Approximate values: calculated results with some random noise added.

Modelling substitutional zirconium on the aluminum site complexed with substitutional zirconium on the aluminum site in alpha-aluminum oxide with approximate HSE06, one finds that the (+/0) CTL above the VBM is about 5.5 eV.
The approximate r2SCAN result for the (0/-) CTL above the VBM of substitutional gallium on the silicon site complexed with an oxygen interstitial defect in 4H-silicon carbide (P63mc) is about 1.4 eV.
Question: For substitutional zinc on the indium site complexed with substitutional zinc on the indium site in bixbyite indium(III) oxide (Ia-3) (remark: the host may rearrange around Zn_In–Zn_In(+2); the host may rearrange around Zn_In–Zn_In(+1)), what is the (2+/+) CTL above the VBM in approximate PBE0? Answer: about 0.62 eV.
Using approximate HSE06, we find that the (+/-) CTL above the VBM for substitutional sulfur on the oxygen site complexed with a hydrogen interstitial defect in monoclinic gallium(III) oxide (remark: at or just beyond a band edge in HSE06) is 4.42 eV.
Based on approximate HSE06, the (2+/+) CTL above the VBM for substitutional gallium on the indium site complexed with the indium vacancy in bixbyite indium(III) oxide (Ia-3) (remark: Ga_In–v_In(+2) can rearrange into a lower defect; the host may rearrange around Ga_In–v_In(+2); the host may rearrange around Ga_In–v_In(+1)) is estimated at about 0.1 eV.
Question: For substitutional zirconium on the aluminum site in aluminum nitride, what is the (+/0) CTL above the VBM in approximate PBE0? Answer: about 5.44 eV.
Next is substitutional boron on the silicon site complexed with substitutional carbon on the oxygen site in alpha-quartz silicon dioxide, where approximate PBE0 puts the (0/-) CTL above the VBM at 5.72 eV.
The value we adopt for the approximate HSE06 (5+/4+) CTL above the VBM of substitutional lanthanum on the zirconium site complexed with substitutional nitrogen on the oxygen site in zirconium orthosilicate (I41/amd) (remark: La_Zr–N_O(+5) may not be converged; La_Zr–N_O(+4) may not be converged; the host may rearrange around La_Zr–N_O(+4); the host may rearrange around La_Zr–N_O(+5)) is about 0.36 eV.
